Learned estimates of DFT results for known or invented materials (not first-principles results).

SrAu2GeGa (I-4m2) was studied in ML-r2SCAN, where its 33 component of the elastic stiffness tensor in Voigt notation equals 106 GPa.